Properties predicted by machine learning for known or invented materials.

ML-r2SCAN+U+rVV10 run on triclinic Cu4O4N (P-1, No. 2), (001) facet finished: ionization potential = 5.18 eV
ML-r2SCAN meta-GGA run on orthorhombic TiIn2Ge (Pmmn, No. 59), single Ge ↔ In site swap, charge: 0 finished: formation energy of a close antisite pair = 0.46 eV
ML-r2SCAN meta-GGA run on a-SiO2/a-HfO2 interface with Al–Ac oxide interlayer (cation ratio 75:25) (remark: a learned potential made the glass; this method failed a lab check; the HfO2 is largely crystalline) finished: Vt shift = -0.141 V
ML-r2SCAN meta-GGA run on tetragonal Cs3Al7Bi2Pt6 (I4/mcm, No. 140), (211) facet finished: γ_surf = 0.48 J/m2
ML-r2SCAN+rVV10 run on amorphous Al2O3–ZrO2–BaO (36.1 mol% Al2O3, 47.6 mol% ZrO2, 16.3 mol% BaO) (remark: a learned potential made the glass) finished: volumetric mass density = 4.35 g/cm³
ML-r2SCAN with HSE06 band edges run on orthorhombic CoGeTe (Pbca, No. 61), tin-for-tellurium substitution, in the growth limit that most favours this defect (remark: further charges may be stable) finished: defect formation energy at mid-gap = 1.27 eV
ML-r2SCAN meta-GGA run on tetragonal MgV4Ir5 (P4/mmm, No. 123), (001) facet finished: vacuum work function = 3.35 eV
ML-r2SCAN+rVV10 run on InSnSe2 (P3m1), (11-20) surface finished: γ_surf = 0.35 J/m2
ML-r2SCAN meta-GGA run on tetragonal Ru4RhGa5 (P4/mmm, No. 123) finished: bulk modulus B = 222 GPa
ML-r2SCAN+U run on monoclinic Ba3Mg5Cu4Cr4O24 (Cm, No. 8) finished: formation energy = -2.16 eV/atom
ML-r2SCAN meta-GGA run on GaAl(BiO3)2 (R-3), (13-41) surface, from the bulk band edges finished: ionization potential = 6.14 eV
ML-r2SCAN with HSE06 band edges run on tetragonal Ba2HfO4 (I4/mmm, No. 139), promethium-for-barium substitution, in the growth limit that most favours this defect (remark: further charges may be stable) finished: defect formation energy at mid-gap = -0.63 eV
ML-r2SCAN meta-GGA run on Cu24Co7Ge (I4mm), (110) surface finished: γ_surf = 1.78 J/m2
an ML model of a learned potential run on amorphous Ge8Sb29Te63 (at.%) finished: volumetric mass density = 5.92 g/cm³
ML-r2SCAN meta-GGA run on cubic iridium (I-43m, No. 217), Sc as a dilute alloying solute finished: solution energy E_sol (elemental solute reference) = -2.53 eV
ML-r2SCAN meta-GGA run on cubic Fe2GaAl (Fm-3m, No. 225), (110) facet finished: vacuum work function = 4.57 eV